Estimated by a model fitted to DFT

* P63/mmc Ti2AlC(0001) on P-3m1 HfTe2(0001): ML-estimated r²SCAN+rVV10 work of separation W_sep 1.92 J m-2
* NbAs(101) [I4_1md] on Pt5Se4(001) [P2_1/c]: ML-estimated r²SCAN+rVV10 work of separation W_sep 1.56 J m-2
* GeSe(001) [Pnma] on NaCl(100) [Fm-3m]: ML-estimated r²SCAN+rVV10 work of separation W_sep 0.17 J m-2
* Co2MnSi(110) [Fm-3m] on TaNi2(110) [I4/mmm]: ML-estimated r²SCAN+rVV10 work of separation W_sep 4.43 J m-2
* Pnma GdScO3(100) on F-43m CuBr(110): ML-estimated r²SCAN+rVV10 work of separation W_sep 0.98 J m-2
* V3S(100) [I-42m] on Nb2B3(010) [Cmcm]: ML-estimated r²SCAN+rVV10 work of separation W_sep 4.58 J m-2
* Pb(111)/FeB-structured ZrSi(111): ML-estimated r²SCAN+rVV10 (remark: this method has passed no lab check, and failed one on pairs that react) work of separation W_sep 1.41 J m-2
* Mg2Sn(111) [Fm-3m] on Sb2TeSe2(0001) [R3m]: ML-estimated r²SCAN+rVV10 work of separation W_sep 0.47 J m-2
* Zn(0001) [P6_3/mmc] on BaGeF6(10-10) [R-3m]: ML-estimated r²SCAN+rVV10 (remark: this method failed a lab check: work of separation) work of separation W_sep 0.27 J m-2
* Li(111) [Im-3m] on SrS(100) [Fm-3m]: ML-estimated r²SCAN+rVV10 (remark: this method failed a lab check: work of separation) work of separation W_sep 0.65 J m-2
* Rh(100) [Fm-3m] on YCuS2(100) [Pnma]: ML-estimated r²SCAN+rVV10 (remark: this method failed a lab check: work of separation) work of separation W_sep 2.25 J m-2
* GaS(0001) [P6_3/mmc] on Na3OCl(100) [Pm-3m]: ML-estimated r²SCAN+rVV10 work of separation W_sep 0.36 J m-2